ML-DFT (r2SCAN) gives YHfZn4Ga2 [P-6m2, no. 187] an E_form of -0.39 eV atom⁻¹.
ML-r2SCAN with hybrid band edges gives a-Mg0.6Hf0.4O1.4 in contact with 4H-SiC (remark: a learned potential made the glass; this method failed a lab check) a CBO (Mg0.6Hf0.4O1.4 relative to 4H-SiC) of 0.53 eV.
ML-r2SCAN+rVV10 gives GeTe2 [Fd-3m] a bulk elastic modulus of 41.6 GPa.
ML-r2SCAN+rVV10 predicts that the Al2Ga2Se3O3(103) surface [P1, no. 1] has a VBM depth below vacuum of 6.24 eV.
ML-HSE06 with spin–orbit coupling predicts that the GaSb0.3125As0.6875/In0.75Al0.25As0.4375P0.5625 heterojunction, strained to In0.375Al0.625As (001) (remark: this method failed a lab check) has a CBO (In0.75Al0.25As0.4375P0.5625 − GaAs0.6875Sb0.3125) of 0.07 eV.
ML-r2SCAN+rVV10 gives amorphous Sn79Mg14Zn7 oxide (remark: a learned potential made the glass) a volumetric mass density of 6.21 g/cm3.
ML-r2SCAN+rVV10 predicts that MoP2H13C11BrO7 [P21/c, no. 14] has a hole effective mass mp* of 11.6 mₑ.
ML-DFT (r2SCAN) gives SrZn18Ag8Pd8Pt2 [I4/mmm, no. 139] a predicted E_gap of 0.00 eV.
ML-DFT (r2SCAN) gives the palladium(II) metaarsenate(210) surface [Pmna, no. 53] an E_surf of 0.64 J/m^2.
ML-r2SCAN+rVV10 gives K4Sr4SiBiO4 [Cmcm, no. 63] a modulus of rigidity (G) of 17.4 GPa.
ML-r2SCAN+D3 predicts that non-crystalline silicon-antimony-selenium-sulfur (25 at.% Si, 31 at.% Sb, 9 at.% Se and 35 at.% S) (remark: a learned potential made the glass) has a predicted bandgap energy with band tails omitted of 1.62 eV.
ML-r2SCAN+rVV10 gives BaSr2PbCl8 [Pmmm, no. 47] a hole effective mass mp* of 2.11 mₑ.